## orthorhombic LiCdPO4 (#62)
ML-r2SCAN results
m_e*: 0.5 m_e